Machine-learning estimates, not calculations

With ML-r2SCAN+rVV10, we obtain for a LiZn(111)/ZnP2(001) junction (remark: this method failed a lab check: work of separation) a work of separation of 1.2 J/m².
Calculations on C2 Ni5Ge3(110) on R3m NiS(11-20) with ML-r2SCAN+rVV10 yield a work of separation of 1.9 J/m².
Calculations on Fm-3m Pb(111) on Fm-3m Rb2TeCl6(100) with ML-r2SCAN+rVV10 (remark: this method failed a lab check: work of separation) yield a work of separation of 0.2 J/m².
Calculations on a Zr5Te6(10-10)/Th(111) junction with ML-r2SCAN+rVV10 yield a work of separation of 1.7 J/m².
With ML-r2SCAN+rVV10, we obtain for a MgV2O6(001)/FeF2(001) junction a work of separation of 0.8 J/m².
Calculations on a K(111)/AlP(111)A junction with ML-r2SCAN+rVV10 (remark: this method failed a lab check: work of separation) yield a work of separation of 0.8 J/m².
Calculations on a NiB(111)/TiAl(110) junction with ML-r2SCAN+rVV10 yield a work of separation of 3.6 J/m².
With ML-r2SCAN+rVV10, we obtain for a cubic ZrO2(110)/BeS(110) junction a work of separation of 2.2 J/m².
With ML-r2SCAN+rVV10, we obtain for a MoB(001)/Ti4O5(001) junction a work of separation of 2.8 J/m².
Calculations on a MgTe(11-20)/SnO(001) junction with ML-r2SCAN+rVV10 yield a work of separation of 0.2 J/m².
With ML-r2SCAN+rVV10, we obtain for a Tl2O(0001)/Ba5Nb4O15(0001) junction a work of separation of 0.5 J/m².
With ML-r2SCAN+rVV10, we obtain for a TaP(101)/Sm2O2S(01-11) junction (remark: this method failed a lab check: work of separation) a work of separation of 1.4 J/m².
With ML-r2SCAN+rVV10, we obtain for Ni(111) on TiAl-ended Ti3AlN(001) (antiperovskite structure) (remark: this method has passed no lab check, and failed one on pairs that react) a work of separation of 4.2 J/m².
Calculations on a Th(110)/TiN(100) junction with ML-r2SCAN+rVV10 yield a work of separation of 1.7 J/m².
Calculations on a LaH2(111)/Cu(100) junction with ML-r2SCAN+rVV10 yield a work of separation of 2 J/m².
With ML-r2SCAN+rVV10, we obtain for a TiSe(10-10)/Bi2Ru2O7(100) junction a work of separation of 0.8 J/m².